| crystal | symmetry | case | functional | remark | result |
|---|---|---|---|---|---|
| Al2O3–SiO2–ZrO2 glass (42.9 mol% Al2O3, 32.9 mol% SiO2, 24.3 mol% ZrO2) | - | - | ML-r2SCAN+rVV10 | a learned potential made the glass | mass density (ρ) 3.4 g/cm^3 |
| RuO2(110)–ML PdS2 interface | - | - | ML-r2SCAN+rVV10 with HSE06 band edges | this method failed a lab check | n-type barrier height 1.2 eV |
| Nb | - | isolated Ga impurity | ML-r2SCAN | - | enthalpy of solution from the pure element -0.8 eV |
| amorphous Sb48La28Sn24 oxide | - | - | ML-r2SCAN | a learned potential made the glass | static dielectric constant 16 |
| TiFePt6 (112) | P4/mmm | - | an ML model of the study of adsorption in HSE06+D4 (starting from r2SCAN's structures) | - | HSE06-D4 adsorption energy of H2O -1.0 eV |
| IrSO4 (112) | I4_1/amd | - | ML-r2SCAN+U+rVV10 | - | IP 6.2 eV |
| Cr(BF4)2 | C2/c | - | ML-HSE06 | - | predicted energy gap 4.5 eV |
| LaSnO3 | Pnma | - | ML-HSE06 | - | ε_inf 4.9 |
| Ba5Zn3Sn6Te5As14 | P2_1 | zinc-on-tin antisite defect | ML-r2SCAN with HSE06 band edges | further charges may be stable | trap level E_t − E_v (-1/0) 0.3 eV |
| FeGaO3 | Cm | 300 K | ML-r2SCAN+U | - | lattice thermal conductivity κ_l in the absence of isotopic disorder 18 W/m-K |
| NaBi5Ta4O18 | Cm | - | ML-r2SCAN | - | predicted energy gap 3.3 eV |
| CaLaYO4 | P-1 | - | ML-r2SCAN | - | high-frequency dielectric constant ε_∞ (r2SCAN) 3.9 |
| Pd5CuZn4 | P4/mmm | - | ML-HSE06 | - | predicted energy gap 0.0 eV |
| Zn7Cd4Se11 | Amm2 | - | ML-HSE06 | - | ε_inf 6.0 |
| AgMg(110)–LiF(001) interface | - | - | ML-r2SCAN+rVV10 with HSE06 band edges | - | n-type barrier height 5.0 eV |
| HfTi5C6 | Pmma | neutral carbon monovacancy, C-rich | ML-r2SCAN | - | defect formation energy 0.4 eV |